Estimates only: a machine-learned model predicted what each named method would give, and no value below is a calculation or measurement. Some random noise has been added.

We consider an overlayer of Sn(100) on HfN(001) with nitrogen at an areal density of 8.9 nm^-2 at the buried interface (remark: this method has passed no lab check, and failed one on pairs that react), for which the estimated r²SCAN+rVV10 impurity-modified work of separation is about 1.9 J/m².
The estimated r²SCAN interfacial work of separation for the Pt(001)/Si2N2O(110) junction incorporating chlorine at a coverage of 0.54 ML (remark: not checked against measurements) is about 0.25 J/m².
For CuPd(110)/Sr-terminated SrVO3(001) with hydrogen at 11.0 atoms per nm² between film and substrate (remark: this method has passed no lab check, and failed one on pairs that react), the estimated r²SCAN+rVV10 relaxed interfacial work of separation is 1.32 J/m².
Going by estimated r²SCAN, the work of separation after relaxation for an interface holding aluminum at 8.6 atoms per nm² between Ag(111) and IrO2(110) (remark: not checked against measurements) should be about 1.9 J/m².
Estimated r²SCAN | TaN-terminated ε-TaN-type TaN(11-21) coated with Sb(0001), with a sheet density of 7.9e14 manganese atoms per cm² at the boundary (remark: not checked against measurements) | work of separation (relaxed, with the impurity staying on whichever surface gives the lower energy) | 2.8 J/m²
Going by estimated HSE, the total binding energy for the dopant-decorated vacancy Se3V in silicon (remark: all defects neutral) should be 7.9 eV.
The value we adopt for the estimated HSE complex binding energy (isolated defects minus complex) for neutral pair from neutral constituents of a pair made of interstitial scandium and interstitial boron in wurtzite gallium mononitride is about 1.0 eV.
In this work, the binding energy (neutral defects, energy cost of separating the pair) for a vacancy of F next to interstitial Ti in CaF2 (Fm-3m) at the estimated HSE level is 0.6 eV.
